Surrogate-model predictions

According to estimated r2SCAN+rVV10, cubic Li(100) deposited on orthorhombic K2S3(010) (remark: this method failed a lab check: work of separation) has a work of interfacial separation of 1.7 J/m^2. At the estimated r2SCAN+rVV10 level, cubic Au(111) deposited on hexagonal MgMoN2(0001) (remark: this method failed a lab check: work of separation) shows a work of interfacial separation of 2.4 J/m^2. At the estimated r2SCAN+rVV10 level, tetragonal CuAlTe2(001) deposited on cubic CsCl(110) shows a work of interfacial separation of 0.2 J/m^2. At the estimated r2SCAN+rVV10 level, I41/amd Sn(100) on Pm-3m YB6(110) shows a work of interfacial separation of 1.4 J/m^2. According to estimated r2SCAN+rVV10, Pm-3m LaCd(110) on Ia-3 Pr2O3(100) (remark: this method failed a lab check: work of separation) has a work of interfacial separation of 1.5 J/m^2. According to estimated r2SCAN+rVV10, HfGeO4(001) (scheelite structure) covered by Na(110) (remark: this method failed a lab check: a work of adhesion's change between two substrates) has a work of separation (WoS) of 1.6 J/m^2. According to estimated r2SCAN+rVV10, cubic ScNi2(111) deposited on orthorhombic BaCu2Se2(001) (remark: this method failed a lab check: work of separation) has a work of interfacial separation of 3 J/m^2. At the estimated r2SCAN+rVV10 level, Al(001) on KMgF3(110) (cubic perovskite structure) (remark: this method failed a lab check: a work of adhesion's change between two substrates) shows a work of separation (WoS) of 0.6 J/m^2. At the estimated r2SCAN+rVV10 level, cubic Th(111) deposited on cubic SrZrO3(100) (remark: this method failed a lab check: work of separation) shows a work of interfacial separation of 1.4 J/m^2. According to estimated r2SCAN+rVV10, hexagonal NiSb(10-11) deposited on trigonal Ge2Sb2Te5(0001) (remark: this method failed a lab check: work of separation) has a work of interfacial separation of 1.1 J/m^2. At the estimated r2SCAN+rVV10 level, cubic AlSb(110) deposited on cubic NaF(100) shows a work of interfacial separation of 0.2 J/m^2. At the estimated r2SCAN+rVV10 level, Cmcm TaB(010) on P21/c MoO2(100) shows a work of interfacial separation of 3.4 J/m^2. At the estimated r2SCAN+rVV10 level, orthorhombic LaGaO3(001) deposited on cubic La2Zr2O7(110) shows a work of interfacial separation of 1 J/m^2. According to estimated r2SCAN+rVV10, cubic YAg(110) deposited on cubic K(111) has a work of interfacial separation of 0.7 J/m^2. According to estimated r2SCAN+rVV10, orthorhombic YSi(001) deposited on cubic ZrW2(100) has a work of interfacial separation of 3.4 J/m^2. According to estimated r2SCAN+rVV10, cubic CoSi2(110) deposited on cubic LuIr2(100) has a work of interfacial separation of 3.8 J/m^2. At the estimated r2SCAN+rVV10 level, C2/m TaSb2(001) on Pbcn V2C(010) shows a work of interfacial separation of 4.3 J/m^2. At the estimated r2SCAN+rVV10 level, monoclinic CoGe(001) deposited on orthorhombic Y4C5(100) shows a work of interfacial separation of 2.6 J/m^2. At the estimated r2SCAN+rVV10 level, orthorhombic Cu3Sn(021) deposited on hexagonal ZrNi3(10-10) shows a work of interfacial separation of 3.5 J/m^2. At the estimated r2SCAN+rVV10 level, TiSi2(111) [Fddd] deposited on TaN(11-20) [P-6m2] shows a work of interfacial separation of 3 J/m^2. According to estimated r2SCAN+rVV10, tetragonal BaS3(001) deposited on rhombohedral KHoS2(0001) has a work of interfacial separation of 0.3 J/m^2. At the estimated r2SCAN+rVV10 level, orthorhombic SrSnO3(001) deposited on cubic Mg2GeO4(110) shows a work of interfacial separation of 3.1 J/m^2. According to estimated r2SCAN+rVV10, P21/m MoTe2(001) on Pm-3m MgAu(100) has a work of interfacial separation of 1.1 J/m^2. According to estimated r2SCAN+rVV10, cubic Ti3AlN(100) deposited on cubic GaP(110) (remark: this method failed a lab check: work of separation) has a work of interfacial separation of 1.8 J/m^2. According to estimated r2SCAN+rVV10, tetragonal Pb2ZrTiO6(110) [perovskite (100)] deposited on hexagonal KSnAs(10-10) has a work of interfacial separation of 0.9 J/m^2. According to estimated r2SCAN+rVV10, orthorhombic BaAu2P4(001) deposited on cubic CeO2(111) has a work of interfacial separation of 1 J/m^2. According to estimated r2SCAN+rVV10, orthorhombic CoB(110) deposited on cubic HfRu(111) has a work of interfacial separation of 5.3 J/m^2. According to estimated r2SCAN+rVV10, hexagonal Pt2Ge(10-11) deposited on SiO2(001) [I-42d] (remark: this method failed a lab check: work of separation) has a work of interfacial separation of 1.5 J/m^2. According to estimated r2SCAN+rVV10, MgF2(110) (rutile structure) covered by La(001) (remark: this method failed a lab check: a work of adhesion's change between two substrates) has a work of separation (WoS) of 0.7 J/m^2. At the estimated r2SCAN+rVV10 level, Imma NiFe2O4(100) [spinel (110)] on Fm-3m ThO2(111) shows a work of interfacial separation of 1 J/m^2. At the estimated r2SCAN+rVV10 level, orthorhombic InVO4(010) deposited on cubic K2PtCl6(111) shows a work of interfacial separation of 0.4 J/m^2. At the estimated r2SCAN+rVV10 level, hexagonal CoSn(20-21) deposited on hexagonal GaN(10-10) (remark: this method failed a lab check: work of separation) shows a work of interfacial separation of 1.6 J/m^2.